Machine-learning estimates for materials that may not exist (not simulated directly):

ML-DFT (r2SCAN) run on rhombohedral TlCaSn2(SO4)6 [R3] finished: predicted band gap = 0.8 eV
ML-HSE06+SOC run on junction between Ga0.875In0.125As and In0.8125Al0.125Ga0.0625As0.75Sb0.25 on GaAs(110) (remark: this method failed a lab check) finished: valence band discontinuity ΔEv (positive if higher in In0.125Ga0.875As) = -0.6 eV
ML-hybrid DFT (HSE06) run on hexagonal Cl4Sr3P4 [P63/mmc] finished: predicted band gap = 1.9 eV
ML-DFT (r2SCAN) run on crystalline NbScN2 on amorphous HfSiO4 (remark: a learned potential made the glass) finished: unrelaxed work of separation = 1.3 J m-2
ML-DFT (r2SCAN) run on orthorhombic CuAg2Au2Ba [Pmc21] finished: plasma frequency ωp = 4.2 eV
ML-rev-vdW-DF2 run on Gd2Hg2I4Cl5 [P-6] finished: predicted band gap = 0.8 eV
ML-r²SCAN with HSE06 band edges run on orthorhombic Gd3MnH3S3O5 [Pnma], vacant O site (Vac_O) (remark: further charges may be stable) finished: acceptor ionization energy (0/−1) = 2.8 eV
ML-r²SCAN+rVV10 run on tetragonal Ba3ZnSiTe2 [P4/nmm] finished: shear modulus μ = 18 GPa
ML-DFT (r2SCAN) run on LaBi3Ge3Se9S3 [R3c] finished: effective mass of electrons = 0.8 m_e
ML-DFT (r2SCAN) run on Li2Hf4Mg2GaCu3 [P-31c] finished: predicted band gap = 0.0 eV
ML-r²SCAN with HSE06's shift run on a-Ge0.43Zr0.27P0.21Sr0.09O2.015 (remark: a learned potential made the glass; this method failed a lab check) finished: predicted optical band gap Eg from the Tauc plot = 5.5 eV
ML-DFT (r2SCAN) run on orthorhombic Ni5Ba3 [Cmmm] finished: shear modulus μ = 16 GPa